Estimated by a model fitted to DFT

crystal & theory & remark & result \\
\hline
P42/mnm RuO2(101) on Fd-3m Ti2C(111) & estimated r2SCAN+rVV10 & - & ideal work of separation (W_sep) 6.46 J/m^2 \\
Ti(0001) on Si2N2O(110) (sinoite structure) & estimated r2SCAN+rVV10 & this method failed its lab check & separation work 3.14 J/m^2 \\